Estimates, from a fitted model

# ML-estimated band gap [eV]
Li1.5Na1.5SrMnN3 (R-3, #148) | 1.06
C0.9O0.1 | 2.13
CdTe0.54Se0.46 | 1.42
Eu2B6H6O15 (C2/c, #15) | 3.81
Na1.6Li0.4ZnGeSe4 | 2.32
Nd1.8Y0.2Sn2O7 | 4.51
Al1.96In0.04O3 | 7.90
Nb0.15Sb1.85O3 | 2.93
KMg2P2 | 1.88
K3Si7Ga3Te20 | 1.35
Rb0.75K0.25CrV2O7 | 1.75
Ga0.1Al0.9As | 2.25
Y3CuGeTe7 | 0.90
SmDySe3 | 1.50
K0.29Na0.71Se2P | 2.18
NaYb(GeSe3)2 | 1.57
Rb0.85Cs0.15Br | 6.79
Ag3SBr0.21I0.79 | 1.04
Rb2KSb(IBr2)2 | 2.24
CsInW3O8 | 1.31
Hf0.07Sn0.93O2 | 4.03
Sb2Bi2PbO9 (P4/mmm, #123) | 2.76
Pr3Si1.94C0.06S8I | 2.88
Cd0.05Zn0.95O (P63mc, #186) | 3.07